SrLa8Ni3Ir7Rh4 (space group C2/m) was studied in ML-r²SCAN, where its predicted energy band gap equals 0.00 eV.
Within ML-r²SCAN+rVV10, GeZnNpSe3 (space group No. 63) is found to have a predicted energy band gap of 0.61 eV.
Within ML-r²SCAN, Pd3Au7 (space group No. 12) is found to have a predicted energy band gap of 0.00 eV.
Sr2Au3Sn6 (space group No. 189) was studied in ML-r²SCAN, where its predicted energy band gap equals 0.00 eV.